Estimated by a model fitted to DFT

We ran ML-r2SCAN+rVV10 on P3121 BeF2(10-11) on Fm-3m Mg2Sn(110) and found that its work of separation is 0.82 J/m².

We ran ML-r2SCAN+rVV10 on cubic KMgF$_3$ (100) on cubic ZnSe (110) and found that its work of separation is 0.33 J/m².

When P-3m1 TiS2(0001) on P-31m InSiTe3(0001) is calculated with ML-r2SCAN+rVV10, the work of separation is 0.3 J/m².

We ran ML-r2SCAN+rVV10 on tetragonal ZnGeAs$_2$ (110) on cubic K$_2$O (110) and found that its work of separation is 1.25 J/m².

When tetragonal TiAlN$_2$ (001) [rock salt (100)] on monoclinic Al$_2$O$_3$ (100) is calculated with ML-r2SCAN+rVV10 (remark: this method failed a lab check: work of separation), the work of separation is 2.86 J/m².

We ran ML-r2SCAN+rVV10 on cubic LaTe (100) on fluorite-type DyH$_2$ (111) and found that its work of separation is 0.96 J/m².

When P6/mmm LaCu2(10-10) on Pm-3m TmAu(100) is calculated with ML-r2SCAN+rVV10, the work of separation is 2.84 J/m².

We ran ML-r2SCAN+rVV10 on cubic Ca (110) on orthorhombic Ti$_3$B$_4$ (001) and found that its work of separation is 1.33 J/m².

We ran ML-r2SCAN+rVV10 on Pb(111) on Ta2O5(111) (B-type pentoxide structure) (remark: this method failed a lab check: a work of adhesion's change between two substrates) and found that its work of separation is 0.41 J/m².

When cubic HfN (100) on cubic NaCl (100) is calculated with ML-r2SCAN+rVV10 (remark: this method failed a lab check: work of separation), the work of separation is 0.43 J/m².

We ran ML-r2SCAN+rVV10 on Im-3m Nb(100) on I4/mcm Hf2Si(001) and found that its work of separation is 4.85 J/m².

We ran ML-r2SCAN+rVV10 on pyrochlore Bi$_2$Ir$_2$O$_7$ (100) on orthorhombic HfSi (210) and found that its work of separation is 2.96 J/m².

We ran ML-r2SCAN+rVV10 on hexagonal PbI$_2$ (0001) on cubic BeS (111)B and found that its work of separation is 0.26 J/m².

When cubic ScPt$_3$ (111) on hexagonal Ho (0001) is calculated with ML-r2SCAN+rVV10, the work of separation is 4.04 J/m².

We ran ML-r2SCAN+rVV10 on TaN (11$\bar{2}$0) (P$\bar{6}$2m) on orthorhombic WP$_2$ (010) and found that its work of separation is 1.28 J/m².

We ran ML-r2SCAN+rVV10 on the Al (001)/Sr-terminated SrMoO$_3$ (001) (cubic perovskite type) interface (remark: this method has passed no lab check, and failed one on pairs that react) and found that its work of separation is 0.94 J/m².

When CsCl-type YAg (111) on hexagonal TaB$_2$ (0001) is calculated with ML-r2SCAN+rVV10, the work of separation is 3.28 J/m².

When the Ca (111)/LiGaO$_2$ (010) (β-NaFeO2 type) interface is calculated with ML-r2SCAN+rVV10 (remark: this method failed a lab check: a work of adhesion's change between two substrates), the work of separation is 2.51 J/m².

We ran ML-r2SCAN+rVV10 on hexagonal Nb$_2$AlC (0001) on orthorhombic PdGe (101) and found that its work of separation is 3.94 J/m².

When tetragonal YB$_4$ (110) on trigonal Sc$_2$C (01$\bar{1}$1) is calculated with ML-r2SCAN+rVV10, the work of separation is 3.47 J/m².

When the TiN (001)/W$_5$Si$_3$ (101) (W5Si3 type) interface is calculated with ML-r2SCAN+rVV10 (remark: this method has passed no lab check, and failed one on pairs that react), the work of separation is 2.85 J/m².

When I4/mcm CuAl2(211) on R-3m KLaO2(0001) is calculated with ML-r2SCAN+rVV10 (remark: this method failed a lab check: work of separation), the work of separation is 0.5 J/m².

When rhombohedral RbLuSe$_2$ (10$\bar{1}$4) on orthorhombic Ag$_2$SiO$_3$ (001) is calculated with ML-r2SCAN+rVV10, the work of separation is 1.15 J/m².

When Pnma PtSi(101) on P6/mmm NdGa2(0001) is calculated with ML-r2SCAN+rVV10, the work of separation is 3.02 J/m².

When cubic Laves phase YRh$_2$ (100) on A15 W (110) is calculated with ML-r2SCAN+rVV10, the work of separation is 4.49 J/m².

When orthorhombic Ag$_3$Sn (100) on monoclinic Ni$_3$Sn$_4$ (001) is calculated with ML-r2SCAN+rVV10, the work of separation is 1.63 J/m².

We ran ML-r2SCAN+rVV10 on P21/c Pt5Se4(001) on F-43m GaP(110) (remark: this method failed a lab check: work of separation) and found that its work of separation is 0.91 J/m².

When orthorhombic Sr$_2$SnS$_4$ (100) on 1:2 ordered perovskite Ba$_3$MgNb$_2$O$_9$ (11$\bar{2}$0) is calculated with ML-r2SCAN+rVV10, the work of separation is 1.05 J/m².

We ran ML-r2SCAN+rVV10 on tetragonal Sn (101) on orthorhombic ZnCl$_2$ (100) (remark: this method failed a lab check: work of separation) and found that its work of separation is 0.5 J/m².

When P21/m HfTe3(001) on Pm-3m MgAg(110) is calculated with ML-r2SCAN+rVV10, the work of separation is 0.9 J/m².

We ran ML-r2SCAN+rVV10 on Tl(0001) on MoO2(−101) (tugarinovite structure) (remark: this method has passed no lab check, and failed one on pairs that react) and found that its work of separation is 0.67 J/m².

When hexagonal Sm (0001) on cubic Nb$_3$Pt (111) is calculated with ML-r2SCAN+rVV10, the work of separation is 3.53 J/m².